# Neural-network predictions (not first-principles results)

| formula | symmetry | method | bulk modulus B [GPa] |
|---|---|---|---|
| Pd6BiSb2 | No. 189 | ML-r2SCAN | 130 |